Surrogate-model predictions for possibly hypothetical materials:

## Zn₄GaAg₃Pt₁₆ (Cmmm)
ML-HSE06 results
predicted band gap: 0.00 eV

## Se12H18Fe3N4O18 (P-1)
ML-HSE06 results
predicted band gap: 2.62 eV

## UO₂(Li₂AsO₄)₂·Li₂O (C2/c)
ML-HSE06 results
predicted band gap: 4.53 eV

## CuZnSiPSe₂ (I4̄2d)
ML-HSE06 results
predicted band gap: 1.73 eV

## Ag₆TlTe₂ (P4/mmm)
ML-HSE06 results
predicted band gap: 0.00 eV

## NaSn₂O₃(OH)₃ (Cm)
ML-HSE06 results
predicted band gap: 4.49 eV

## Cs₇HgO₂F₅ (P4mm)
ML-HSE06 results
predicted band gap: 2.54 eV

## Cs₄Cd₂Te₇O (Pnnm)
ML-HSE06 with spin-orbit coupling results
predicted band gap: 1.47 eV

## CaRuF₆ (R3̄)
ML-HSE06 results
predicted band gap: 2.45 eV

## Na3Ce2AcTe6 (C2/m)
ML-G0W0 with spin-orbit coupling results
predicted band gap: 2.45 eV

## Zn20Ge20AsN39 (P1)
ML-DD-RSH-CAM with spin-orbit coupling results
predicted band gap: 2.54 eV

## Li₄CoH₆ (P4/mnc)
ML-HSE06 results
predicted band gap: 0.00 eV

## K₂LiSrF₅ (P4mm)
ML-HSE06 results
predicted band gap: 8.40 eV

## K₃Ta₃P₃N₁₁ (P4₁32)
ML-GW (G₀W₀@HSE06) results
predicted band gap: 3.79 eV

## Ge₂Tl (Cmmm)
ML-HSE06 results
predicted band gap: 0.00 eV

## TiMg (P63/mmc)
ML-HSE06 results
predicted band gap: 0.00 eV

## Nb₂NiTe₂S₄ (C2/m)
ML-HSE06 results
predicted band gap: 0.00 eV

## Tl16Hg7WSe16 (Cm)
ML-HSE06 results
predicted band gap: 0.66 eV

## RbVOF4 (Pnma)
ML-HSE06 results
predicted band gap: 5.44 eV

## Ga₂GeTe (R3̄m)
ML-HSE06 results
predicted band gap: 0.05 eV

## C₆H₈CaO₇ (C2/m)
ML-HSE06 results
predicted band gap: 5.62 eV

## Cd₂₁Se₂₂S (P1̄)
ML-HSE06 results
predicted band gap: 1.09 eV

## FrF₄ (P2₁/c)
ML-HSE06 results
predicted band gap: 3.88 eV

## Fr₆Cs₃Zn₃I₁₀Br₅ (P3)
ML-HSE06 results
predicted band gap: 4.09 eV

## Rb₂₁In₂Se₇S₁₉ (Pm)
ML-HSE06 results
predicted band gap: 1.50 eV

## C₁₆H₁₆N₂ (P2₁/c)
ML-HSE06 results
predicted band gap: 3.62 eV

## Co₂NiC₄ (C2/m)
ML-HSE06 results
predicted band gap: 0.00 eV

## TlCrAuF₆ (Cm)
ML-HSE06 results
predicted band gap: 1.63 eV

## LaSeBr (C2)
ML-HSE06 results
predicted band gap: 3.16 eV

## BaCoF₆ (Fm3̄m)
ML-HSE06 results
predicted band gap: 3.84 eV

## La4SbO4Br (P-1)
ML-DD-r2SCANH with spin-orbit coupling results
predicted band gap: 1.85 eV

## Be₁₆Ge₁₅CAs₃₂ (P4̄)
ML-DD-RSH-CAM results
predicted band gap: 1.15 eV